Rough figures, taken from calculations and perturbed at random.

The transition level above valence band (+3/+2) for a vacancy–S defect pair (V_N–S_N) in AlN, according to approximate PBE0, is 0.75 eV.
What does approximate PBE0 give for the transition level above valence band (+1/0) of B on Al's site next to O on N's site in wurtzite AlN (P63mc)? about 5.38 eV.
With approximate HSE06, the transition level above valence band (+2/0) for a F–F defect pair (F_O–F_O) in Si2N2O (Cmc21, orthorhombic) is about 3.0 eV.
Approximate HSE06 puts the transition level above valence band (+1/0) for a vacancy–Cl defect pair (V_O–Cl_O) in cuprite (Cu2O) at 1.5 eV.
